Estimated by a model fitted to DFT

estimated HSE06 predicts that As on Zr's site next to a vacancy of Zr in monoclinic ZrO2 [P21/c] has a binding energy of the complex (As<sub>Zr</sub><sup>•</sup> + Vac<sub>Zr</sub>′ → (As<sub>Zr</sub>–Vac<sub>Zr</sub>)<sup>×</sup>, isolated defects minus complex) of 0.85 eV.
ML-HSE06 gives Cl on O's site next to Mg on Al's site in theta-Al2O3 [C2/m] a binding energy of the complex (Cl<sub>O</sub><sup>•</sup> + Mg<sub>Al</sub><sup>×</sup> → (Cl<sub>O</sub>–Mg<sub>Al</sub>)<sup>•</sup>, isolated defects minus complex) of 0.64 eV.
estimated HSE06 predicts that the Cu–In complex (Cu<sub>i</sub>–In<sub>Ga</sub>) in wurtzite gallium mononitride has a binding energy of the complex (neutral pair from neutral constituents, isolated defects minus complex) of 0.1 eV.
ML-predicted HSE06 gives the Cl–vacancy complex (Cl<sub>i</sub>–Vac<sub>C</sub>) in beta-carborundum (remark: shallow levels aren't counted) a charge-state transition level (+/0) referenced to the VBM of 1.85 eV.
ML-estimated r2SCAN gives vacancy-mediated Sr diffusion on the Cd sublattice in zinc-blende cadmium(II) telluride [F-43m] (q=-2) a migration barrier of 1.52 eV.
surrogate HSE06 predicts that La on Al's site next to Sn on Al's site in wurtzite AlN [P63mc] has a binding energy of the complex (n-type limit, E<sub>F</sub> = E<sub>c</sub>, isolated defects minus complex) of 0.35 eV.
estimated HSE06 predicts that B on Ga's site next to Cl on O's site in β-Ga2O3 [C2/m] has a binding energy of the complex (E<sub>F</sub> = E<sub>v</sub> + E<sub>g</sub>/2, isolated defects minus complex) of 0.84 eV.
ML-estimated HSE06 predicts that the Cu–B complex (Cu<sub>i</sub>–B<sub>Si</sub>) in low quartz (silicon(IV) oxide) has a binding energy of the complex (E<sub>F</sub> = E<sub>v</sub> + E<sub>g</sub>/2, isolated defects minus complex) of 1.67 eV.
estimated r2SCAN gives Ca migration by the vacancy mechanism in BAs [F-43m] (zinc-blende, on B's site, paired with a vacancy of B, charge -2) a migration barrier of 3.67 eV.
surrogate r2SCAN gives vacancy-mediated Na diffusion on the La sublattice in hexagonal lanthanum sesquioxide [P-3m1] (q=-5) a migration barrier of 1.76 eV.
ML-predicted r2SCAN gives Hf<sub>i</sub> diffusion in zinc-blende ZnS [F-43m] (q=+4) a migration barrier of 1.72 eV.
ML-HSE06 predicts that the vacancy–Si complex (VS–SiMo) in 2H-moly disulfide has a binding energy of the complex (p-type limit, E<sub>F</sub> = E<sub>v</sub>, isolated defects minus complex) of 0.55 eV.
estimated HSE06 predicts that the Zr–Mn complex (ZrHf–MnHf) in monoclinic hafnium(IV) oxide [P2<sub>1</sub>/c] (remark: shallow levels aren't counted) has a charge-state transition level (-/2-) under the CBM of 2.88 eV.
ML-HSE06 predicts that the Sb–Pd complex (SbSi–PdSi) in diamond cubic elemental silicon [Fd-3m] has a binding energy of the complex (neutral pair from neutral constituents, isolated defects minus complex) of 0.85 eV.
ML-predicted HSE06 predicts that the O–K complex (O<sub>i</sub>–K<sub>i</sub>) in zinc-blende Si<sub>0.5</sub>Ge<sub>0.5</sub> (atomically ordered alloy) has a binding energy of the complex (K<sub>i</sub><sup>•</sup> + O<sub>i</sub><sup>×</sup> → (K<sub>i</sub>–O<sub>i</sub>)<sup>•</sup>, isolated defects minus complex) of 0.35 eV.
ML-estimated r2SCAN predicts that vacancy-mediated In diffusion on the Ta sublattice in bcc elemental tantalum [Im-3m] has a migration barrier of 0.97 eV.